Learned estimates of DFT results for possibly hypothetical materials.

At the ML-HSE06 with spin–orbit coupling level, the interface of GaAs₁₋ₓSbₓ (x = 0.75) with In₀.₀₆₂₅Ga₀.₉₃₇₅As₀.₃₁₂₅Sb₀.₆₈₇₅, strained to InP (110) (remark: this method failed a lab check) shows a valence band offset ΔEv (positive if lower in In₀.₀₆₂₅Ga₀.₉₃₇₅As₀.₃₁₂₅Sb₀.₆₈₇₅) of 0.0 eV.
According to ML-HSE06 with spin–orbit coupling, the interface of In₀.₅Al₀.₀₆₂₅Ga₀.₄₃₇₅As with In₀.₈₁₂₅Ga₀.₁₈₇₅As₀.₄₃₇₅Sb₀.₅₆₂₅, strained to InP (001) (remark: this method failed a lab check) has a valence band offset ΔEv (positive if lower in In₀.₈₁₂₅Ga₀.₁₈₇₅As₀.₄₃₇₅Sb₀.₅₆₂₅) of -0.8 eV.